ML-r2SCAN+rVV10 gives a film of BaAl2Te4(100) on cubic GeTe(110), fit 2 (remark: this method failed a lab check) a work of separation (WoS) of 0.3 J/m^2.
ML-r2SCAN+rVV10 predicts that Fm-3m Au(110) on F-43m DyNiSb(100) (remark: this method failed a lab check) has a work of separation (WoS) of 2.5 J/m^2.
ML-r2SCAN+rVV10 gives a film of ScPd3(111) on SnO2(110), fit 3 (remark: this method failed a lab check) a work of separation (WoS) of 2.1 J/m^2.
ML-r2SCAN+rVV10 predicts that F-43m YNiSb(110) on Pnma GdAlO3(100) (remark: this method failed a lab check) has a work of separation (WoS) of 1.5 J/m^2.
ML-r2SCAN+rVV10 gives a film of ZrSiO4(100) on MgF2(100) (remark: this method failed a lab check) a work of separation (WoS) of 1.5 J/m^2.
ML-r2SCAN+rVV10 gives a film of Ni(100) on Cu3PSe4(010) (remark: this method failed a lab check) a work of separation (WoS) of 2.5 J/m^2.
ML-r2SCAN+rVV10 gives a film of TiN(100) on c-BN(100) (remark: this method failed a lab check) a work of separation (WoS) of 2.7 J/m^2.
ML-r2SCAN+rVV10 gives a film of Zr(0001) on ZrC(100) (remark: this method failed a lab check) a work of separation (WoS) of 3.3 J/m^2.
ML-r2SCAN+rVV10 predicts that a film of AlP(110) on Ca2Ge(100) (remark: this method failed a lab check) has a work of separation (WoS) of 1.2 J/m^2.
ML-r2SCAN+rVV10 gives Ibam Na3AgO2(001) on Fm-3m MgSe(100) (remark: this method failed a lab check) a work of separation (WoS) of 0.8 J/m^2.
ML-r2SCAN+rVV10 predicts that P42/mnm IrO2(110) on P21/c LaTaO4(001) (remark: this method failed a lab check) has a work of separation (WoS) of 1.7 J/m^2.
ML-r2SCAN+rVV10 predicts that Fm-3m TiN(100) on Pnma HfAl(210) (remark: this method failed a lab check) has a work of separation (WoS) of 2.1 J/m^2.